Estimates, from a fitted model

# ML-estimated band-gap energy [eV]; ML-estimated thermal conductivity κ [W/mK]; ML-estimated static permittivity; ML-estimated Debye temperature θ_D [K]; ML-estimated heat of formation [eV/atom]
Cs3Sb0.99Si0.01 = 1.41, 0.472, 12.1, 106, -0.52
Fe2H0.2Si0.8O4 = 2.82, 3.09, 10.3, 493, -2.10
Rb2.05Gd2Cu1.95Se5 = 1.92, 0.93, 12.9, 196, -1.50
BaVSF = 1.16, 2.98, 11.1, 291, -2.47
HgSeBr = 2.23, 0.488, 17.8, 123, -0.38
Cs2Te4HgSn = 1.11, 0.396, 10.7, 114, -0.68
In1.32Sb0.68Te2Se = 0.71, 0.50, 62, 167, -0.33
CsAlSe2 = 3.70, 1.04, 7.3, 137, -1.40
K5InO4 = 2.95, 2.08, 8.8, 279, -1.56
Li2Ta4SnSe4O20 = 4.07, 1.72, 22.0, 334, -2.07
Fd-3m Ho1.8Gd0.2Ge2O7 = 5.25, 3.13, 16.8, 553, -2.97
P212121 K2MgGe3Se8 = 2.21, 0.78, 9.4, 179, -0.79
GaP0.1Sb0.9 = 0.75, 9.6, 15.7, 281, -0.24
PbBiTe3 = 0.22, 0.99, 109, 153, -0.23
Ba2Zn0.08Mn0.92Ag1.86Se2O2 = 1.23, 1.16, 19.0, 212, -1.72
Cs3CdBi2BS7 = 1.96, 0.398, 15.0, 154, -0.86
KLuS1.88Se0.12 = 3.86, 3.03, 10.4, 282, -2.11
Al0.97Ga0.03As = 2.24, 35.3, 10.3, 388, -0.58
Er2S2.7Se0.3 = 2.63, 1.87, 14.7, 273, -2.33
K2O1.4S0.6 = 2.98, 1.24, 6.7, 263, -1.61
K1.97Tl0.03La2Sb2S9 = 2.17, 0.93, 16.1, 221, -1.26
Zr3Pd3.6Au0.4Bi4 = 0.40, 1.64, 28.7, 202, -0.59
potassium thiogallate = 3.65, 2.77, 8.5, 249, -1.26
InCs(TeO4)2 = 2.94, 2.98, 9.8, 286, -1.45
Mg2Ge0.96Sn0.04 = 0.64, 5.1, 22.0, 474, -0.36
FeKO9Pd3W2 = 1.48, 1.90, 11.9, 295, -1.60
Ba0.4Pb0.6S = 1.82, 0.86, 41.3, 194, -1.28
P63/mmc SrReH9 = 3.72, 2.33, 8.6, 321, -0.22
InCuGeSe3.84Tl0.16 = 1.45, 1.29, 12.1, 211, -0.45
In0.1Al0.9N = 4.96, 18.9, 9.7, 820, -1.47
Sb0.0216As0.2484Bi1.68S3.05 = 1.26, 0.63, 73, 190, -0.30
K3AsH14O11 = 5.62, 1.14, 5.7, 324, -1.30